Every entry in this file is a machine-learned estimate of what the listed functional would return, not a calculated or measured result. Some random noise has been added.

In the case of the Al3Sc(111)/C54-type TiSi2(111) interface after the addition of a sheet density of 1.0e15 S atoms per cm² (remark: not checked against measurements), the relaxed interfacial work of separation from estimated r2SCAN is 1.1 J/m2.
The entry for BaO-ended cubic perovskite-type BaSnO3(001) covered first with Zr impurities at 7.9e14 cm⁻² and then with Ru(0001) (remark: this method failed a lab check: a work of adhesion's change between two substrates) records the estimated r2SCAN+rVV10 relaxed separation work (lower of the values for leaving the impurity on the film or on the substrate) as 1.9 J/m2.
Note on RuAl(110) on WC-ended ζ-Fe2N-type W2C(110) with B at 0.25 monolayer coverage trapped beneath the film (remark: not checked against measurements): impurity-modified work of separation with estimated r2SCAN is 3.6 J/m2.
Modelling the W(110)/Nb2O5(111) (B-type pentoxide structure) stack with N at a coverage of 1/4 ML between the layers (remark: this method failed a lab check: a work of adhesion's change between two substrates) with estimated r2SCAN+rVV10, one finds that the relaxed film-substrate work of separation is about 1.6 J/m².
For CuZn(110) deposited over an amount of C equivalent to 0.38 ML on GaN(10-10) (wurtzite structure) (remark: this method failed its lab check), the relaxed adhesion energy (work per area to split the interface, minimized over which surface keeps the impurity) expected from estimated r2SCAN+rVV10 is 1.65 J/m2.
Note on a film of Pb(001) on ζ-Fe2N-type Mo2C(111) with 1.3e15 atoms/cm² of Cl at the interface (remark: not checked against measurements): work of separation with estimated r2SCAN is 1.3 J/m².
This section concerns Sb(0001) in contact with FeB-type TiSi(210) across an interface containing an amount of N equivalent to 1.78 ML (remark: this method has passed no lab check, and failed one on pairs that react), whose interfacial work of separation (both surfaces relaxed, impurity retained by the one that binds it more strongly) in estimated r2SCAN+rVV10 is 0.6 J/m².
[estimated r2SCAN] The work of separation for the Ag(111)-on-ζ-Fe2N-type W2C(111) interface carrying F at 0.54 monolayer coverage (remark: not checked against measurements) is 0.47 J/m².
Evaluating the relaxed separation work for Pt(001) on baddeleyite-type HfO2(-111) with O at a dose of 1.4e15 cm^-2 where the two meet (remark: not checked against measurements) with estimated r2SCAN gives 0.0 J/m2.
The value we adopt for the estimated r2SCAN interfacial work of separation of TiN(001) deposited over 1.2e15 Cl atoms per square centimetre on Ru-ended RuSi(111) (caesium chloride structure) (remark: not checked against measurements) is about 1.0 J/m2.
Estimated work of separation for Ta(110) on Ta2O5(100) (B-type pentoxide structure) with 11.2 atoms of Mg per square nanometre between them (remark: not checked against measurements) (estimated r2SCAN): 2.1 J/m².
The estimated r2SCAN work of separation (relaxed, with the impurity staying on whichever surface gives the lower energy) for the Mo(110)/Ru-ended RuSi(111) (caesium chloride structure) interface after the addition of 0.50 ML of Cr (remark: not checked against measurements) is 4.3 J/m².
Based on estimated r2SCAN+rVV10, the work of adhesion (energy per area to part the interface into relaxed surfaces, leaving the impurity where the energy is lower) for Cd(0001) bonded to lithium niobate-type LiNbO3(11-20) with 0.18 ML of B in between (remark: this method failed a lab check: a work of adhesion's change between two substrates) is estimated at 0.4 J/m2.
System: the Cd(0001)/rock salt-type HfC(001) interface after the addition of O at a dose of 1.2e15 cm^-2 (remark: this method has passed no lab check, and failed one on pairs that react); functional: estimated r2SCAN+rVV10; impurity-modified work of separation: 1.5 J/m2.
Applied to the interface between Pt(001) and zircon-type ZrSiO4(100) containing 3.2 atoms/nm² of O (remark: not checked against measurements), estimated r2SCAN gives the relaxed film-substrate work of separation as 0.7 J/m².
The value we adopt for the estimated r2SCAN+rVV10 work of separation (relaxed separated slabs minus the joined interface, per unit area, with the impurity on its preferred side) of Cu(111) on AlF3(01-12) (rhombohedral trifluoride structure) with F at 2/3 monolayer coverage between them (remark: this method failed a lab check: a work of adhesion's change between two substrates) is 0.5 J/m2.
The value we adopt for the estimated r2SCAN+rVV10 relaxed work of separation of the Ag(001)/Nb2O5(111) (B-type pentoxide structure) interface after the addition of an amount of Zr equivalent to 1/2 ML (remark: this method failed a lab check: a work of adhesion's change between two substrates) is 1.5 J/m².
Next is the Al3Sc(111)/TiSi(001) (FeB structure) junction incorporating C impurities at 1.3e15 cm⁻² (remark: not checked against measurements), where estimated r2SCAN puts the relaxed interfacial work of separation at about 1.86 J/m².
